Q: What does ML-r2SCAN with HSE06 band edges give for As incorporated on the S sublattice (As(S)) in Pt2CuS4 (P2/m, monoclinic) (remark: further charges may be stable)?
A: The acceptor ionization energy (0/−1) is 0.0 eV.

Q: What does ML-r2SCAN with HSE06 band edges give for the H interstitial (H(i)) in Rb2PtC4N4 (Imma, orthorhombic) (remark: further charges may be stable)?
A: The acceptor ionization energy (0/−1) is 2.9 eV.

Q: What does ML-HSE06 give for Li incorporated on the Ca sublattice (Li(Ca)) in TiCaSiO5 (C2/c, monoclinic) (remark: further charges may be stable)?
A: The acceptor ionization energy (0/−1) is 1.0 eV.

Q: What does ML-r2SCAN with HSE06 band edges give for P incorporated on the O sublattice (P(O)) in ZnBa2O3 (Pnma, orthorhombic) (remark: further charges may be stable)?
A: The acceptor ionization energy (0/−1) is 2.2 eV.

Q: What does ML-HSE06 give for In incorporated on the Nb sublattice (In(Nb)) in Nb2O5 (C2/m, monoclinic) (remark: further charges may be stable)?
A: The acceptor ionization energy (0/−1) is 1.2 eV.

Task: estimate the ML-HSE06 result for Si incorporated on the B sublattice (Si(B)) in Al2SnB2O6F2 (I41/amd, tetragonal) (remark: further charges may be stable).
Answer: acceptor ionization energy (0/−1) 3.1 eV

Q: What does ML-r2SCAN with HSE06 band edges give for V on Ta's site in Ca2Ta2O7 (C2/m) (remark: further charges may be stable)?
A: The acceptor ionization energy (0/−1) is 3.9 eV.

Q: What does ML-HSE06 give for As incorporated on the Se sublattice (As(Se)) in AlHgSbSe (Cm, monoclinic) (remark: further charges may be stable)?
A: The acceptor ionization energy (0/−1) is 0.1 eV.

Task: estimate the ML-r2SCAN with HSE06 band edges result for Bi incorporated on the O sublattice (Bi(O)) in Mg3B2O6 (R-3c, rhombohedral) (remark: further charges may be stable).
Answer: acceptor ionization energy (0/−1) 4.1 eV

Q: What does ML-HSE06 give for an In vacancy (V(In)) in InAsSe (Pnma, orthorhombic) (remark: further charges may be stable)?
A: The acceptor ionization energy (0/−1) is 0.4 eV.

Task: estimate the ML-r2SCAN with HSE06 band edges result for an O vacancy (V(O)) in NbAlO4 (C2/m, monoclinic) (remark: further charges may be stable).
Answer: acceptor ionization energy (0/−1) 4.5 eV

Task: estimate the ML-r2SCAN with HSE06 band edges result for Zr incorporated on the Gd sublattice (Zr(Gd)) in GdFrO2 (P63/mmc, hexagonal) (remark: further charges may be stable).
Answer: acceptor ionization energy (0/−1) 4.3 eV